Predictions of a model fitted to DFT.

Q: What does ML-PBEsol+U give for orthorhombic IrLa2MgO6 [#58] (remark: without LO-TO splitting)?
A: The highest optical phonon frequency at Γ is 699 cm^-1.

Q: What does ML-r²SCAN give for monoclinic Au7Pt3Sn2 [#10]?
A: The formation enthalpy is -0.1 eV atom⁻¹.

Q: What does ML-r²SCAN+D3 give for a-Ge–Si–Se (14 at.% Ge, 10 at.% Si and 76 at.% Se) (remark: a learned potential made the glass)?
A: The per-atom formation energy is -0.2 eV atom⁻¹.

Q: What does ML-r²SCAN with HSE06 band edges give for the ZrZn–AlGaSb2 (110) interface (remark: this method failed a lab check)?
A: The ΦBn is 0.3 eV.

Q: What does ML-r²SCAN give for monoclinic O7PbRu3 [#11]?
A: The average linear thermal expansion coefficient at 300 K is 6 ppm/K.

Q: What does ML-r²SCAN+rVV10 give for trigonal AlS3Si [#162]?
A: The conduction-band effective mass is 0.5 m_0.

Task: estimate the ML-r²SCAN result for amorphous SiO2/HfO2 with a mixed-oxide dipole layer (75% La, 25% Mo) (remark: a learned potential made the glass; this method failed a lab check; the HfO2 is largely crystalline).
Answer: ΔVt -0.52 V

Q: What does ML-r²SCAN give for a neutral O vacancy in Ca4Ru2O9 [P321] (O-rich)?
A: The defect formation energy is 3.7 eV.

Task: estimate the ML-HSE06 result for rhombohedral AmLiS2 [#166].
Answer: estimated electronic band gap 1.2 eV

Task: estimate the ML-r²SCAN result for MgCu2SiTeSe3 [Cm].
Answer: r2SCAN-BTE orientationally averaged lattice thermal conductivity at 300 K in the isotopically pure limit 4 W/(m K)

Q: What does ML-r²SCAN give for monoclinic Na2S3Th [#12]?
A: The r2SCAN-BTE orientationally averaged lattice thermal conductivity at 300 K in the isotopically pure limit is 1.6 W/(m K).

Task: estimate the ML-r²SCAN+rVV10 result for monolayer GaTe on Ru(10-10).
Answer: unrelaxed separation energy per unit area 1.6 J m-2

Task: estimate the ML-HSE06 + SOC result for the junction between In0.125Al0.875As and Al0.1875Ga0.8125P0.0625Sb0.9375 grown on GaAs(001) (remark: this method failed a lab check).
Answer: VBM of In0.125Al0.875As relative to Al0.1875Ga0.8125P0.0625Sb0.9375 -1.4 eV

Q: What does ML-r²SCAN give for SrCoSnC2 [P63/mmc]?
A: The plasma frequency ωp is 3.4 eV.

Q: What does ML-r²SCAN+U give for Cu2TiO4 [Fd-3m] (at 300 K)?
A: The κL (isotopically pure) is 9 W/(m K).

Task: estimate the ML-r²SCAN+rVV10 result for HgBeSSe [R3m].
Answer: shear modulus G 28 GPa

Task: estimate the ML-r²SCAN+rVV10 result for rhombohedral Ba12I12S3Sn [#167].
Answer: estimated electronic band gap 0.0 eV

Q: What does ML-r²SCAN+rVV10 with HSE06 band edges give for Fm-3m ZrC(100) on I4/mmm Ba2PbO4(001) (remark: this method failed a lab check)?
A: The ΦBn is -0.1 eV.

Q: What does ML-r²SCAN+rVV10 give for monoclinic AsCsMoS [#14]?
A: The bulk modulus B is 32 GPa.

Q: What does ML-r²SCAN give for neutral V_Zn in cubic As4F6O6Zn3 [#217] (zinc chemical potential at its upper limit)?
A: The defect formation energy is 6.0 eV.

Task: estimate the ML-HSE06 result for orthorhombic FeNiO6Si2 [#62].
Answer: estimated electronic band gap 3.5 eV

Q: What does ML-r²SCAN give for a cubic CPd2V3(210) slab [#213]?
A: The surface energy per unit area is 2.5 J m-2.

Q: What does ML-r²SCAN give for rhombohedral Ag6MgSr6V7 [#148]?
A: The formation enthalpy is 0.1 eV atom⁻¹.

Q: What does ML-r²SCAN give for SrBi(SeO3)2Cl [Cmc21]?
A: The electronic dielectric constant is 3.8.